Estimates, from a fitted model

For each compound: ML-estimated ionization potential [eV]; ML-estimated static dielectric constant; ML-estimated melting point [K]
CCl$_3$H$_6$NPd, 6.69 4.55 440
Sn$_2$SeO, 4.87 27.9 1000
Rb$_2$KRh(CN)$_6$, 8.53 5.00 560
ZrS$_{1.3}$Se$_{0.7}$, 6.60 32.6 1600
SrMnSeF, 4.68 11.6 1500
ZrSe1.53S0.47, 6.37 36.0 1600
ZrSe$_{0.1}$S$_{1.9}$, 6.90 30.9 1600
KYbInF6, 6.45 7.8 1100